Estimated by a model fitted to DFT

## film of LaMg(110) on NaTmS₂(10-14)
ML-estimated r2SCAN+rVV10 results
remark: this method failed a lab check: work of separation
work of separation: 1.3 J/m2

## P63/mmc Ti2GaC(0001) on Fddd RuAl2(001)
ML-estimated r2SCAN+rVV10 results
remark: this method failed a lab check: work of separation
work of separation: 4.3 J/m2

## Cmmm Ta5B6(010) on I4/mmm Ca2ZnN2(001)
ML-estimated r2SCAN+rVV10 results
remark: this method failed a lab check: work of separation
work of separation: 1.6 J/m2

## film of AlB₂(10-12) on AlInAs₂(001) [zincblende (100)]
ML-estimated r2SCAN+rVV10 results
remark: this method failed a lab check: work of separation
work of separation: 1.6 J/m2

## film of Mo₂N(001) on Ir₃Si₄(100)
ML-estimated r2SCAN+rVV10 results
work of separation: 3 J/m2

## film of PbSe(110) on AgAlTe₂(110)
ML-estimated r2SCAN+rVV10 results
work of separation: 0.8 J/m2

## film of PdHg(101) on PtP₂(100)
ML-estimated r2SCAN+rVV10 results
remark: this method failed a lab check: work of separation
work of separation: 1.9 J/m2

## P-3m1 PdTe2(0001) on R-3m RbLuS2(0001)
ML-estimated r2SCAN+rVV10 results
remark: this method failed a lab check: work of separation
work of separation: 0.3 J/m2

## film of 1T'-MoTe₂(001) on ScAlCO(01-12)
ML-estimated r2SCAN+rVV10 results
remark: this method failed a lab check: work of separation
work of separation: 0.5 J/m2

## ZrO₂(100) (polar orthorhombic hafnia structure)/Au(001) interface
ML-estimated r2SCAN+rVV10 results
remark: this method failed a lab check: a work of adhesion's change between two substrates
work of separation: 0.7 J/m2

## film of Cu(100) on RbGeI₃(100)
ML-estimated r2SCAN+rVV10 results
remark: this method failed a lab check: work of separation
work of separation: 0.8 J/m2

## R-3m B13C2(01-15) on I4/mcm Pt3Ge(211)
ML-estimated r2SCAN+rVV10 results
work of separation: 3.5 J/m2